Estimates for ideal, clean interfaces

{"formula": "L-Mg₂NF(001)/cubic IrP₃(100) stack", "xc": "surrogate r²SCAN+rVV10", "work of separation (WoS) [J/m^2]": 1.57}
{"formula": "Sr(001) bonded to YTaO₄(−111) (M′-fergusonite type)", "xc": "surrogate r²SCAN+rVV10", "remark": "this method failed a lab check: a work of adhesion's change between two substrates", "interfacial cleavage energy [J/m^2]": 0.85}
{"formula": "β-Ta₂N(10-10)/hexagonal LaZn₅(0001) stack", "xc": "surrogate r²SCAN+rVV10", "work of separation (WoS) [J/m^2]": 2.97}
{"formula": "tetragonal CdAs₂(100)/hexagonal BaAgP(0001) stack", "xc": "surrogate r²SCAN+rVV10", "work of separation (WoS) [J/m^2]": 1.77}